Within ML-r2SCAN meta-GGA, YCu<sub>3</sub>Ga<sub>2</sub> [P6/mmm, No. 191] is found to have a shear modulus of 58 GPa. amorphous Se<sub>0.86</sub>As<sub>0.11</sub>P<sub>0.03</sub> was studied in ML-r2SCAN+rVV10 (remark: a learned potential made the glass), where its density ρ equals 4.19 g cm⁻³. Within ML-HSE06+SOC, Al0.5Ga0.5As0.4375Sb0.5625/In0.9375Ga0.0625As0.125P0.875 on AlAs0.875Sb0.125(001) (remark: this method failed a lab check) is found to have a band offset CBM(In<sub>0.9375</sub>Ga<sub>0.0625</sub>As<sub>0.125</sub>P<sub>0.875</sub>) − CBM(Al<sub>0.5</sub>Ga<sub>0.5</sub>As<sub>0.4375</sub>Sb<sub>0.5625</sub>) of -0.63 eV. SrCa<sub>3</sub>(P<sub>2</sub>O<sub>7</sub>)<sub>2</sub> [P2<sub>1</sub>/c, No. 14] was studied in ML-HSE06 hybrid DFT, where its estimated band-gap energy equals 7.33 eV.